Output of a DFT surrogate for materials that may not exist:

1. F-43m VFeSb(110) on R-3m BaTiF6(01-12): ML-r²SCAN+rVV10 with HSE06 band edges valence-band edge of the film above that of the substrate 5.49 eV
2. GaSb (110) (F-43m)/La2O3 (0001) (P-3m1) stack: ML-r²SCAN+rVV10 with HSE06 band edges valence-band edge of the film above that of the substrate 2.95 eV
3. NaBr (100) (Fm-3m)/PrAlO3 (10-14) (R-3c) stack: ML-r²SCAN+rVV10 with HSE06 band edges (remark: 4f levels left out) valence-band edge of the film above that of the substrate 0.35 eV
4. NaF (100) (Fm-3m)/Ge (110) (Fd-3m) stack, coincidence cell 3: ML-r²SCAN+rVV10 with HSE06 band edges valence-band edge of the film above that of the substrate -4.74 eV
5. Sb2Te2Se (0001) (R-3m)/ThOTe (001) (P4/nmm) stack: ML-r²SCAN+rVV10 with HSE06 band edges valence-band edge of the film above that of the substrate 0.54 eV
6. InGaP2 (100) (P-4m2) [zincblende (110)]/AgCoO2 (0001) (P63/mmc) stack: ML-r²SCAN+rVV10 with HSE06 band edges valence-band edge of the film above that of the substrate 0.49 eV
7. BaBr2 (101) (Pnma)/CaO2 (001) (I4/mmm) stack, coincidence cell 2: ML-r²SCAN+rVV10 with HSE06 band edges valence-band edge of the film above that of the substrate -0.39 eV
8. ZnCO3 (10-14) (R-3c)/HfO2 (110) (Pca21) stack: ML-r²SCAN+rVV10 with HSE06 band edges valence-band edge of the film above that of the substrate -0.22 eV